a bilayer of Cr₃Te₄ was studied in ML-r2SCAN+rVV10 (remark: this method failed a lab check), where its work of adhesion (Wad) equals 0.390 J m⁻².
a bilayer of Nb₂PdTe₆ was studied in ML-r2SCAN+rVV10 (remark: this method failed a lab check), where its work of adhesion (Wad) equals 0.360 J m⁻².
Within ML-r2SCAN+rVV10, a bilayer of MnSe₂ (remark: this method failed a lab check) is found to have a work of adhesion (Wad) of 0.316 J m⁻².
Within ML-r2SCAN+rVV10, bilayer Pb5S2Br6 (remark: this method failed a lab check) is found to have a work of adhesion (Wad) of 0.256 J m⁻².
a bilayer of Hg₃AsSe₄I was studied in ML-r2SCAN+rVV10 (remark: this method failed a lab check), where its work of adhesion (Wad) equals 0.314 J m⁻².
2L black Ge was studied in ML-r2SCAN+rVV10 (remark: this method failed a lab check), where its work of adhesion (Wad) equals 0.350 J m⁻².
Within ML-r2SCAN+rVV10, a bilayer of ZrSeS (remark: this method failed a lab check) is found to have a work of adhesion (Wad) of 0.278 J m⁻².
Within ML-r2SCAN+rVV10, a bilayer of SnSeS (remark: this method failed a lab check) is found to have a work of adhesion (Wad) of 0.250 J m⁻².
bilayer CrAgP2S6 was studied in ML-r2SCAN+rVV10 (remark: this method failed a lab check), where its work of adhesion (Wad) equals 0.252 J m⁻².
a bilayer of HfTeS₄ was studied in ML-r2SCAN+rVV10 (remark: this method failed a lab check), where its work of adhesion (Wad) equals 0.256 J m⁻².
Within ML-r2SCAN+rVV10, a bilayer of AgVH₂S₆ (remark: this method failed a lab check) is found to have a work of adhesion (Wad) of 0.280 J m⁻².
bilayer CrP2S7 was studied in ML-r2SCAN+rVV10 (remark: this method failed a lab check), where its work of adhesion (Wad) equals 0.222 J m⁻².
a bilayer of CoTe₂ was studied in ML-r2SCAN+rVV10 (remark: this method failed a lab check), where its work of adhesion (Wad) equals 0.786 J m⁻².
bilayer MgC2N2S2 was studied in ML-r2SCAN+rVV10 (remark: this method failed a lab check), where its work of adhesion (Wad) equals 0.208 J m⁻².
Within ML-r2SCAN+rVV10, a bilayer of CrOBr (remark: this method failed a lab check) is found to have a work of adhesion (Wad) of 0.251 J m⁻².
a bilayer of V₂CS₂ was studied in ML-r2SCAN+rVV10 (remark: this method failed a lab check), where its work of adhesion (Wad) equals 0.401 J m⁻².
bilayer BaAsSe3 was studied in ML-r2SCAN+rVV10 (remark: this method failed a lab check), where its work of adhesion (Wad) equals 0.283 J m⁻².
Within ML-r2SCAN+rVV10, bilayer TaNiTe5 (remark: this method failed a lab check) is found to have a work of adhesion (Wad) of 0.347 J m⁻².
a bilayer of Nb₂S was studied in ML-r2SCAN+rVV10 (remark: this method failed a lab check), where its work of adhesion (Wad) equals 0.554 J m⁻².
Within ML-r2SCAN+rVV10, a bilayer of SeH (remark: this method failed a lab check) is found to have a work of adhesion (Wad) of 0.274 J m⁻².
Within ML-r2SCAN+rVV10, a bilayer of CrGeS₃ (remark: this method failed a lab check) is found to have a work of adhesion (Wad) of 0.282 J m⁻².
a bilayer of AgGaP₂Se₆ was studied in ML-r2SCAN+rVV10 (remark: this method failed a lab check), where its work of adhesion (Wad) equals 0.266 J m⁻².
a bilayer of Sc₂PCl₂ was studied in ML-r2SCAN+rVV10 (remark: this method failed a lab check), where its work of adhesion (Wad) equals 0.230 J m⁻².
a bilayer of NbNi₂Te₂ was studied in ML-r2SCAN+rVV10 (remark: this method failed a lab check), where its work of adhesion (Wad) equals 0.376 J m⁻².